Calculated results with some random noise added

m-HfO2, vacant O site (VO) by approximate HSE → (1+/0) CTL above the VBM 4.21 eV
4H-SiC in P63mc, Cl on C's site next to P on C's site by approximate HSE → (0/1−) CTL below the CBM -0.19 eV
wurtzite GaN, pair made of C at the Ga position and Fe at the Ga position (CGa–FeGa) by approximate HSE → pairing energy (positive if bound) for C_Ga^{1+} + Fe_Ga^{0} ⇌ (C_Ga–Fe_Ga)^{1+} 0.05 eV